# Surrogate-model predictions for possibly hypothetical materials

Compound  Symmetry  Functional  Result
OW4Ta3  Immm  ML-r2SCAN  LSPR quality factor −ε′/ε″ (λ = 633 nm) 0.02
MnBi4Sb8H10N4Cl2  P3m1  ML-r2SCAN+rVV10  K/G 1.97
Cs3F10LuMgTl2  I4mm  ML-r2SCAN  volume 20.2 Å³ per atom
Ag2IrZn3  P4/mmm  ML-r2SCAN  absorption cross section per unit volume of a small sphere in water from 700 to 1350 nm 3.55 μm²/μm³
VMoLa2  P63/mmc  ML-r2SCAN  ρλ figure of merit along the worst transport axis 23.4 ×10⁻¹⁶ Ω m²
Np2O5 (dineptunium pentoxide)  P2/m  ML-r2SCAN  polaronic hole mass 6.4 m_e
Ca6CuGa5  Cmmm  ML-r2SCAN  lowest volume plasmon energy E_p 11.8 eV
ordered Mn2FeGe0.5Si0.5  P-4m2  ML-r2SCAN  ρλ along the most favorable axis 18.9 ×10⁻¹⁶ Ω m²